Machine-learning estimates, not calculations

crystal; symmetry; system; method; remark; result
zinc-blende GaAs; F-43m; Li on Ga's site next to interstitial Fe; ML-HSE06; shallow levels aren't counted; E_CBM - E(0/-) 1.1 eV
tetragonal ZrSiO4; I41/amd; Ga_i diffusion, zircon-type, q = +1; estimated HSE06; -; migration barrier 0.21 eV
rutile GeO2; P42/mnm; pair made of substitutional carbon on the oxygen site and substitutional molybdenum on the germanium site; ML-HSE06; -; complex binding energy ((C_O-Mo_Ge)•••• from C_O•• + Mo_Ge••, positive = bound) -0.6 eV
alpha-Al2O3; R-3c; pair made of an aluminum vacancy and interstitial oxygen; surrogate HSE06; shallow levels aren't counted; E_CBM - E(3-/5-) 2.93 eV